* potassium(110)–Sr-terminated orthorhombic perovskite-type strontium hafnate (010) interface: ML-r2SCAN+rVV10 (remark: this method failed a lab check) work of separation 0.41 J/m²